Estimates for ideal, clean interfaces

Fm-3m LuS(100) on I4/mmm Ba4Sb2O(001) by ML-predicted r²SCAN+rVV10 (remark: this method failed a lab check: work of separation) => work per unit area to separate the interface into two free surfaces 0.6 J m⁻²